ML estimates for materials that may not exist (not first-principles results).

With ML-r2SCAN, we obtain for a single gallium impurity atom in Al in P6_3/mmc a heat of solution from its element of 0.36 eV. Calculations on a single ruthenium impurity atom in Mn in I-43m with ML-r2SCAN yield a heat of solution from its element of -0.70 eV. Calculations on a single silicon impurity atom in Fe in P6_3/mmc with ML-r2SCAN yield a heat of solution from its element of -0.98 eV. With ML-r2SCAN, we obtain for a single vanadium impurity atom in W in Im-3m a heat of solution from its element of -0.37 eV. Calculations on a dilute Ta solute in Ti in P63/mmc with ML-r2SCAN yield a heat of solution from its element of 0.33 eV. With ML-r2SCAN, we obtain for a single aluminum impurity atom in Sc in P6_3/mmc a heat of solution from its element of -1.02 eV.